Machine-learning estimates, not calculations

We ran ML-r²SCAN+rVV10 on a monoclinic CuAl(001)/cubic Ag(111) junction and found that its work per unit area to separate the interface into two free surfaces is 2.2 J/m^2.

When a tetragonal AgYTe2(001)/SiO2(110) [I-42d] junction is calculated with ML-r²SCAN+rVV10, the work per unit area to separate the interface into two free surfaces is 1.4 J/m^2.

We ran ML-r²SCAN+rVV10 on a cubic HfIr3(100)/tetragonal FePt(001) junction and found that its work per unit area to separate the interface into two free surfaces is 7.1 J/m^2.

When Pm-3m ZrRh3(111) on P-3m1 BaMg2Sb2(10-11) is calculated with ML-r²SCAN+rVV10 (remark: this method failed a lab check: work of separation), the work per unit area to separate the interface into two free surfaces is 1.9 J/m^2.

We ran ML-r²SCAN+rVV10 on an orthorhombic NiGe(101)/tetragonal TiGa3(112) junction and found that its work per unit area to separate the interface into two free surfaces is 2.7 J/m^2.

When P-62m TaN(11-20) on P4/mmm TiAlN2(110) [rock salt (100)] is calculated with ML-r²SCAN+rVV10, the work per unit area to separate the interface into two free surfaces is 3.5 J/m^2.

We ran ML-r²SCAN+rVV10 on a cubic Na2Se(111)/cubic InAs(111)A junction and found that its work per unit area to separate the interface into two free surfaces is 0.5 J/m^2.

When a cubic YRh2(100)/cubic Bi2Ir2O7(100) junction is calculated with ML-r²SCAN+rVV10, the work per unit area to separate the interface into two free surfaces is 4.3 J/m^2.

We ran ML-r²SCAN+rVV10 on a tetragonal CoPt(100)/orthorhombic PtGe2(101) junction and found that its work per unit area to separate the interface into two free surfaces is 3 J/m^2.

We ran ML-r²SCAN+rVV10 on I4/mmm Pt2Si(100) on P6/mmm SrAg5(0001) and found that its work per unit area to separate the interface into two free surfaces is 2.6 J/m^2.

When Pnma BaCO3(100) on P63mc PbI2(0001) is calculated with ML-r²SCAN+rVV10, the work per unit area to separate the interface into two free surfaces is 0.2 J/m^2.

We ran ML-r²SCAN+rVV10 on Pnma SrRuO3(100) on Aem2 Ta3S2(010) and found that its work per unit area to separate the interface into two free surfaces is 1.7 J/m^2.

When a cubic NiAl(110)/orthorhombic SrGd2O4(001) junction is calculated with ML-r²SCAN+rVV10 (remark: this method failed a lab check: work of separation), the work per unit area to separate the interface into two free surfaces is 1.2 J/m^2.

When an orthorhombic ZrGe2(010)/orthorhombic NiSi(011) junction is calculated with ML-r²SCAN+rVV10, the work per unit area to separate the interface into two free surfaces is 2.7 J/m^2.

When a hexagonal ZrNi3(10-10)/hexagonal Dy(0001) junction is calculated with ML-r²SCAN+rVV10, the work per unit area to separate the interface into two free surfaces is 3.7 J/m^2.

We ran ML-r²SCAN+rVV10 on a hexagonal WC(10-10)/orthorhombic LaRh(001) junction and found that its work per unit area to separate the interface into two free surfaces is 3.4 J/m^2.

We ran ML-r²SCAN+rVV10 on a tetragonal LaOCl(001)/monoclinic V2Se9(110) junction and found that its work per unit area to separate the interface into two free surfaces is 0.2 J/m^2.

When Pm-3m Cu3Au(100) on Fm-3m La(111) is calculated with ML-r²SCAN+rVV10, the work per unit area to separate the interface into two free surfaces is 2.7 J/m^2.

We ran ML-r²SCAN+rVV10 on a cubic BaMoO3(100)/cubic Li2O(111) junction (remark: this method failed a lab check: work of separation) and found that its work per unit area to separate the interface into two free surfaces is 1.5 J/m^2.

When Immm V3B4(001) on Fd-3m LiZn(110) is calculated with ML-r²SCAN+rVV10, the work per unit area to separate the interface into two free surfaces is 2.8 J/m^2.

We ran ML-r²SCAN+rVV10 on a cubic GeTe(110)/trigonal Ge3N4(10-10) junction and found that its work per unit area to separate the interface into two free surfaces is 1.8 J/m^2.

When Hf(0001) in contact with MgTiO3(0001) is calculated with ML-r²SCAN+rVV10 (remark: this method failed a lab check: a work of adhesion's change between two substrates), the reversible work per unit area to separate the interface into two free surfaces is 2.2 J/m^2.

When I-42d AgAlSe2(110) on I41/amd TaBO4(110) is calculated with ML-r²SCAN+rVV10, the work per unit area to separate the interface into two free surfaces is 0.9 J/m^2.

We ran ML-r²SCAN+rVV10 on P42/mcm AgTaF6(110) on I41/amd ScVO4(101) and found that its work per unit area to separate the interface into two free surfaces is 0.5 J/m^2.